ML estimates

ZrTe2/1L α-In2Se3 (octahedral In down) contact by ML-r2SCAN+rVV10 with HSE06 band edges (remark: this method failed a lab check) => n-type Schottky barrier height -0.1 eV
Zr2Mn3Ni6Se4O22 (P-1) by ML-hybrid DFT (HSE06) => electronic part of the relative permittivity (εel) 3.9
body-centered tetragonal In(101) on an orthorhombic Au2O3(110) substrate by ML-r2SCAN+rVV10 with HSE06 band edges (remark: this method failed a lab check) => n-type Schottky barrier height 1.1 eV
SnNTe (P2_1/c), C incorporated on the N sublattice (C_N) by ML-r2SCAN with HSE06 band edges (remark: further charges may be stable) => trap level Et − Ev (+/0) 0.2 eV
Fe7Co6SiB2P (P4/mmm), (210) facet by ML-DFT (r2SCAN) => surface energy per unit area 2.4 J/m2
Sb(0001)/1L Bi2Se3 contact by ML-r2SCAN+rVV10 => unrelaxed work of separation W_sep 0.3 J/m2
Sr2VRhO5 (Cmc2_1) by ML-hybrid DFT (HSE06) => estimated E_gap 2.3 eV
Mg32Pt16SbGe15 (Fmm2) by ML-DFT (r2SCAN) => heat of formation -0.6 eV/atom
Hf2TiAlC (P4/mmm) by ML-DFT (r2SCAN) => plasma frequency 3.2 eV
YNiAgO3 (P63mc) by ML-DFT (r2SCAN) => heat of formation -1.9 eV/atom
amorphous (Ta2O5)0.343(Al2O3)0.149(SiO2)0.254(HfO2)0.254 by ML-r2SCAN+rVV10 (remark: a learned potential made the glass) => E-modulus 96 GPa
YAlS3 (Pnma), (114) facet by ML-DFT (r2SCAN) => ionization energy 6.3 eV
TiAlFe5SiO13 (P-1) by ML-r2SCAN+U => electron effective mass m* 12 m_0
C(111) (diamond structure)–W(110) interface by ML-r2SCAN+rVV10 (remark: this method failed a lab check) => reversible work per unit area to separate the interface into two free surfaces 3.0 J/m2
amorphous Ti0.7Al0.3O1.85/1L MoS2 heterojunction by ML-r2SCAN with hybrid band edges (remark: a learned potential made the glass; this method failed a lab check) => conduction band offset (CBO, Ti0.7Al0.3O1.85 minus MoS2) 0.7 eV
cubic ZnS(100) on top of tetragonal AlGaAs2(100) [zincblende (110)] by ML-r2SCAN+rVV10 with HSE06 band edges => VBO (ZnS relative to AlGaAs2) -1.3 eV
Ca2Ga5Ag10Sn3 (R3m) by ML-DFT (r2SCAN) => bulk modulus B 73 GPa
LuMo6S8 (R-3) by ML-r2SCAN+D4 => estimated E_gap 0.0 eV
Cs2CeMgPb2Se6 (P-1) by ML-r2SCAN and r2SCAN+rVV10 => electronic part of the relative permittivity (εel) 6.9
amorphous BaO/1L WSe2 heterojunction by ML-r2SCAN with hybrid band edges (remark: a learned potential made the glass; this method failed a lab check) => conduction band offset (CBO, BaO minus WSe2) 2.1 eV
orthorhombic BaBr2(001) on top of monoclinic Nb2O5(100) by ML-r2SCAN+rVV10 with HSE06 band edges => VBO (BaBr2 relative to Nb2O5) 1.6 eV
Ag3AsS4 (Pmn21), N on S's site by ML-r2SCAN with HSE06 band edges (remark: further charges may be stable) => acceptor ionization energy (0/-) 0.6 eV
cubic TiIr3(110) on a tetragonal Ba3SiO5(112) substrate by ML-r2SCAN+rVV10 with HSE06 band edges (remark: this method failed a lab check) => n-type Schottky barrier height 2.6 eV
Cs2Li2GeO4 (P-1), (010) facet, from the bulk band edges by ML-hybrid DFT (HSE06) => ionization energy 4.0 eV
AlP (aluminum phosphide) (F-43m), Ti incorporated on the Al sublattice (Ti_Al) by ML-hybrid DFT (HSE06) (remark: further charges may be stable) => acceptor ionization energy (0/-) 2.1 eV
Pd5O2Re2 (P31m) by ML-DFT (r2SCAN) => heat of formation -0.3 eV/atom
Fd-3m LaPt2(111) on Fm-3m Cu(111) by ML-r2SCAN+rVV10 (remark: this method failed a lab check) => work per unit area to separate the interface into two free surfaces 2.8 J/m2
Fe9Cu2Ni12Pd (I4/mmm) by ML-DFT (r2SCAN) => estimated E_gap 0.0 eV
Si0.03125Ge0.875Sn0.09375/Ge heterojunction grown on GaAs(001) by ML-HSE06 with spin–orbit coupling (remark: this method failed a lab check) => CBO (Ge relative to Si0.03125Ge0.875Sn0.09375) 0.1 eV
amorphous (HfO2)0.57(SiO2)0.27(ZrO2)0.16 by ML-r2SCAN with HSE06's shift (remark: a learned potential made the glass; this method failed a lab check) => estimated E_Tauc 5.5 eV
2H-AgAlO2(10-10) covered by cubic Ge(110) by ML-r2SCAN+rVV10 (remark: this method failed a lab check) => work per unit area to separate the interface into two free surfaces 1.0 J/m2
amorphous (SiO2)0.864(Al2O3)0.074(K2O)0.062 by ML-r2SCAN with HSE06's shift (remark: a learned potential made the glass; this method failed a lab check) => estimated E_Tauc 7.0 eV